Learned estimates of DFT results for possibly hypothetical materials:

Crystal & Symmetry & System & Theory & Result \\
\hline
orthorhombic ErPtZn & Pnma & (010) slab & ML-r²SCAN & adsorption energy of H by r2SCAN -0.52 eV \\
monoclinic Mg₄Ta₆Mo₆CdGeC₉ & C2/m & (10-1) slab & an ML model of the study of adsorption in HSE06 (starting from r2SCAN's structures) & adsorption energy of C by HSE06 1.93 eV \\
orthorhombic La₂CuMnS₅ & Cmc2₁ & (310) slab & ML-RPBE & adsorption energy of O by RPBE 0.63 eV \\
rhombohedral Li₃Ir₂Ga₃ & R3m & (0001) slab & an ML model of the study of adsorption in HSE06 (starting from r2SCAN+rVV10's structures) & adsorption energy of CO by HSE06 -1.83 eV \\